## amorphous Al61B17W22
ML-r²SCAN results
remark: a learned potential made the glass
per-atom formation energy: 0.08 eV per atom

## amorphous B63Mg23Cu14 oxide
ML-r²SCAN+rVV10 results
remark: a learned potential made the glass
per-atom formation energy: -2.48 eV per atom

## amorphous C55Si27N11H7 at 2.561 g/cm³
ML-r²SCAN+rVV10 results
remark: a learned potential made the glass
per-atom formation energy: 0.16 eV per atom

## amorphous Ge32Te64Se4
ML-r²SCAN+rVV10 results
remark: a learned potential made the glass
per-atom formation energy: 0.05 eV per atom

## amorphous Zr40Al32Co20Ti8 oxide
ML-r²SCAN+rVV10 results
remark: a learned potential made the glass
per-atom formation energy: -3.21 eV per atom

## non-crystalline Al0.42Te0.32B0.26O1.66
ML-r²SCAN+rVV10 results
remark: a learned potential made the glass
per-atom formation energy: -2.26 eV per atom

## amorphous Si84Ca16 oxynitride with 23% N
ML-r²SCAN+rVV10 results
remark: a learned potential made the glass
per-atom formation energy: -2.55 eV per atom

## amorphous La63Ni33Hf4 oxide
ML-r²SCAN+rVV10 results
remark: a learned potential made the glass
per-atom formation energy: -3.15 eV per atom

## non-crystalline Si0.71La0.18K0.11O1.745
ML-r²SCAN+rVV10 results
remark: a learned potential made the glass
per-atom formation energy: -3.11 eV per atom

## a-B38Co27Fe35
ML-r²SCAN results
remark: a learned potential made the glass
per-atom formation energy: -0.04 eV per atom

## non-crystalline Hf0.59Y0.41OxNy (N/(N+O) = 0.41)
ML-r²SCAN+rVV10 results
remark: a learned potential made the glass
per-atom formation energy: -2.92 eV per atom

## amorphous Pb66Si24Zn10 oxide
ML-r²SCAN+rVV10 results
remark: a learned potential made the glass
per-atom formation energy: -1.85 eV per atom

## non-crystalline B48Se6Te46
ML-r²SCAN+rVV10 results
remark: a learned potential made the glass
per-atom formation energy: 0.03 eV per atom

## non-crystalline B26H31Sb8Ta35 (density 2.093 g/cm³)
ML-r²SCAN+rVV10 results
remark: a learned potential made the glass
per-atom formation energy: -0.09 eV per atom

## amorphous Y58Ca27Al15 oxide
ML-r²SCAN+rVV10 results
remark: a learned potential made the glass
per-atom formation energy: -3.57 eV per atom

## non-crystalline S12Sb18Se70
ML-r²SCAN+rVV10 results
remark: a learned potential made the glass
per-atom formation energy: -0.01 eV per atom